Machine-learning estimates, not calculations

crystal & symmetry & system & functional & remark & result \\
\hline
β-gallium oxide & - & Li substituting for Ga next to Sc substituting for Ga & surrogate HSE06 & - & binding energy (positive if they attract) (Li_Ga(0) + Sc_Ga(0) → Li_Ga–Sc_Ga(0)) 0.18 eV \\
cubic gallium arsenide & - & La substituting for Ga next to Si substituting for As & estimated HSE06 & - & binding energy (positive if they attract) (Fermi level at the valence band's top) 0.17 eV \\
rhombohedral lanthanum aluminate & R-3c & Nb substituting for La next to Zn substituting for Al & ML-HSE06 & shallow levels aren't counted & transition level above valence band (0/-1) 4.13 eV \\
α-quartz SiO2 & P3221 & Mg on Si's site next to interstitial Fe & surrogate HSE06 & shallow levels aren't counted & transition level above valence band (0/-1) 3.12 eV \\
h-boron nitride & - & Sc substituting for B next to W substituting for B & estimated HSE06 & - & binding energy (positive if they attract) (Sc_B(0) + W_B(+2) → Sc_B–W_B(+2)) 0.64 eV \\
diamond cubic silicon & - & Ag on a lattice site next to F on a lattice site & ML-HSE06 & shallow levels aren't counted & transition level above valence band (+1/0) 0.69 eV \\
B4 zinc oxide & - & vacant Zn site next to N at an interstitial site & ML-HSE06 & - & binding energy (positive if they attract) (Fermi level at mid-gap) 3.11 eV \\
4H-SiC & P63mc & Ni on Si's site next to S on Si's site & estimated HSE06 & shallow levels aren't counted & transition level above valence band (0/-1) 2.59 eV \\
MgO & Fm-3m & F on O's site next to Zn on Mg's site & estimated HSE06 & shallow levels aren't counted & transition level above valence band (0/-1) 6.42 eV \\
ferroelectric orthorhombic hafnium oxide & - & F substituting for O next to Co at an interstitial site & ML-HSE06 & - & binding energy (positive if they attract) (Fermi level at mid-gap) -0.12 eV \\
ordered Hf₀.₅Zr₀.₅O₂ & Pc & S substituting for O next to Ti substituting for Hf, an ordered alloy & ML-HSE06 & - & binding energy (positive if they attract) (Fermi level at the conduction band's bottom) 0.56 eV \\
wurtzite GaN & P63mc & B on Ga's site next to K on Ga's site & ML-predicted HSE06 & - & binding energy (positive if they attract) (Fermi level at the conduction band's bottom) 0.77 eV \\
bixbyite indium oxide & Ia-3 & P substituting for In next to interstitial O & ML-estimated HSE06 & - & binding energy (positive if they attract) (Fermi level at mid-gap) 0.93 eV \\
zincblende cadmium telluride & F-43m & vacancy-assisted diffusion of substitutional Cu on Cd sites, 2- charge state & estimated HSE06 & - & migration barrier 1.3 eV \\
hafnon (hafnium silicate) & - & F substituting for O next to Fe substituting for Si & surrogate HSE06 & shallow levels aren't counted & transition level below conduction band (-1/-3) 0.94 eV \\
monoclinic ZrO2 & P21/c & Si on Zr's site next to interstitial Cr & ML-predicted HSE06 & - & binding energy (positive if they attract) (between neutral defects) 1.15 eV \\
ZnSe & F-43m & P migration by the interstitial mechanism, zinc-blende, charge +1 & estimated r2SCAN & - & migration barrier 0.72 eV \\
β-silicon nitride & - & B substituting for Si next to Cr at an interstitial site & ML-predicted HSE06 & shallow levels aren't counted & transition level above valence band (0/-1) 4.34 eV \\
TiC & Fm-3m & Sb migration by the vacancy mechanism, rock-salt, on C's site, paired with a vacancy of C & surrogate r2SCAN & - & migration barrier 5.39 eV \\
zincblende indium phosphide & - & Cl substituting for P next to Si substituting for In & ML-predicted HSE06 & - & binding energy (positive if they attract) (Fermi level at the conduction band's bottom) 0.33 eV \\
InGaZnO4 & P2/m & Li on Zn's site next to Te on O's site, an ordered alloy & ML-predicted HSE06 & shallow levels aren't counted & transition level above valence band (+1/0) 1.74 eV \\
rutile GeO2 & P42/mnm & interstitial Cu next to interstitial Na & ML-estimated HSE06 & - & binding energy (positive if they attract) (Cu_i(0) + Na_i(+1) → Cu_i–Na_i(+1)) 0.41 eV \\
rutile titanium dioxide & P4₂/mnm & vacancy-assisted diffusion of substitutional Te on O sites, 2+ charge state & estimated HSE06 & - & migration barrier 2.17 eV \\
cubic scandium oxide & - & Sb substituting for Sc next to Zn substituting for Sc & ML-HSE06 & - & binding energy (positive if they attract) (between neutral defects) 2.41 eV \\
GaP & F-43m & W migration by the interstitial mechanism, zinc-blende, charge 0 & ML-estimated HSE06 & - & migration barrier 1.33 eV \\
tetragonal strontium titanate & I4/mcm & Ag substituting for Sr next to C substituting for O & ML-estimated HSE06 & - & binding energy (positive if they attract) (between neutral defects) 2.74 eV \\
Si2N2O & Cmc21 & Cd on Si's site next to Fe on Si's site & ML-HSE06 & shallow levels aren't counted & transition level above valence band (-3/-4) 5.49 eV \\
α-alumina & R-3c & Si substituting for Al next to Ta substituting for Al & ML-estimated HSE06 & - & binding energy (positive if they attract) (Fermi level at the valence band's top) -0.71 eV \\
cubic boron arsenide & F-43m & C substituting for B next to Ti substituting for B & estimated HSE06 & - & binding energy (positive if they attract) (C_B(0) + Ti_B(0) → C_B–Ti_B(0)) 0.52 eV \\
zincblende zinc telluride & - & Ga substituting for Zn next to Cu at an interstitial site & ML-HSE06 & shallow levels aren't counted & transition level below conduction band (+2/0) 0.72 eV \\
hexagonal lanthanum oxide & - & C substituting for La next to Nb substituting for La & ML-estimated HSE06 & - & binding energy (positive if they attract) (C_La(+1) + Nb_La(+2) → C_La–Nb_La(+3)) 0.8 eV \\
rocksalt zirconium nitride & Fm-3m & vacancy-assisted diffusion of substitutional Ag on Zr sites & ML-predicted r2SCAN & - & migration barrier 3.38 eV \\